Predictions of a model fitted to DFT for materials that may not exist.

As7Ru2Se2 (Imm2, No. 44) was studied in ML-r2SCAN meta-GGA, where its shear modulus of elasticity equals 68 GPa.